According to ML-r2SCAN meta-GGA, Y2HfP3 (I4/mmm) has an unscreened Drude plasma energy of 4.54 eV.
According to ML-r2SCAN meta-GGA, VCr₄CoGeMo₄ (#38) has an unscreened Drude plasma energy of 3.04 eV.
At the ML-r2SCAN meta-GGA level, SVTiP₂ (#119) shows an unscreened Drude plasma energy of 3.14 eV.
At the ML-r2SCAN meta-GGA level, Sr4Mg9Pd7 (P2/m) shows an unscreened Drude plasma energy of 3.86 eV.
According to ML-r2SCAN meta-GGA, intermetallic ScIr₂Al₂ (#11) has an unscreened Drude plasma energy of 3.91 eV.
At the ML-r2SCAN meta-GGA level, intermetallic Sc₃TiV₄ (#123) shows an unscreened Drude plasma energy of 2.43 eV.
According to ML-r2SCAN meta-GGA, the platinum germanide Pt₅Ge₂ (#63) has an unscreened Drude plasma energy of 3.65 eV.
At the ML-r2SCAN meta-GGA level, the lanthanum iridium gallium arsenide La₂Ir₅GaAs₂ (#186) shows an unscreened Drude plasma energy of 2.86 eV.
At the ML-r2SCAN meta-GGA level, InAsSe (#129) shows an unscreened Drude plasma energy of 4.74 eV.
According to ML-r2SCAN meta-GGA, intermetallic CrNiPt₂ (#123) has an unscreened Drude plasma energy of 5.65 eV.
According to ML-r2SCAN meta-GGA, CaRh4Sn6 (I-42m) has an unscreened Drude plasma energy of 2.80 eV.
According to ML-r2SCAN meta-GGA, intermetallic HfTiIn₂ (#123) has an unscreened Drude plasma energy of 3.70 eV.
According to ML-r2SCAN meta-GGA, Ga₃Si₈Pt₈Au (#12) has an unscreened Drude plasma energy of 4.15 eV.
According to ML-r2SCAN meta-GGA, intermetallic SrMgZn₁₇ (#6) has an unscreened Drude plasma energy of 5.02 eV.
According to ML-r2SCAN meta-GGA, Sr2In5Zn (I4mm) has an unscreened Drude plasma energy of 4.18 eV.
According to ML-r2SCAN meta-GGA, intermetallic BaPb₃ (#166) has an unscreened Drude plasma energy of 3.76 eV.
According to ML-r2SCAN meta-GGA, intermetallic PdPt₃Au (#12) has an unscreened Drude plasma energy of 4.84 eV.
According to ML-r2SCAN meta-GGA, intermetallic La₂Co₃AgIn₄ (#115) has an unscreened Drude plasma energy of 2.36 eV.
At the ML-r2SCAN meta-GGA level, Sr2CuZn6Al (R-3m) shows an unscreened Drude plasma energy of 3.66 eV.
At the ML-r2SCAN meta-GGA level, intermetallic Al₃PdGa₃ (#12) shows an unscreened Drude plasma energy of 5.86 eV.
According to ML-r2SCAN meta-GGA, intermetallic Mg₄RhTi (#12) has an unscreened Drude plasma energy of 3.13 eV.
According to ML-r2SCAN meta-GGA, hafnium indium carbide (#166) has an unscreened Drude plasma energy of 4.21 eV.
At the ML-r2SCAN meta-GGA level, ScRh6Al5 (Cmmm) shows an unscreened Drude plasma energy of 3.86 eV.
At the ML-r2SCAN meta-GGA level, the hafnium copper silicide HfCu₂Si₂ (#129) shows an unscreened Drude plasma energy of 3.11 eV.
At the ML-r2SCAN meta-GGA level, the scandium hafnium titanium oxide ScHfTi₂O (#123) shows an unscreened Drude plasma energy of 3.35 eV.
At the ML-r2SCAN meta-GGA level, intermetallic Ca₄PdGa₃ (#25) shows an unscreened Drude plasma energy of 3.49 eV.
At the ML-r2SCAN meta-GGA level, intermetallic ScPd₃ (#221) shows an unscreened Drude plasma energy of 4.75 eV.
According to ML-r2SCAN meta-GGA, the manganese nickel germanide MnNi₃Ge₂ (#194) has an unscreened Drude plasma energy of 4.22 eV.
At the ML-r2SCAN meta-GGA level, intermetallic Mn₂GaAl₆ (#71) shows an unscreened Drude plasma energy of 2.81 eV.
At the ML-r2SCAN meta-GGA level, Ba2Si3CuGe4 (P-4m2) shows an unscreened Drude plasma energy of 4.46 eV.
According to ML-r2SCAN meta-GGA, Sc2Fe2Ga (Immm) has an unscreened Drude plasma energy of 2.82 eV.
At the ML-r2SCAN meta-GGA level, intermetallic HoZnIn₅ (#123) shows an unscreened Drude plasma energy of 6.18 eV.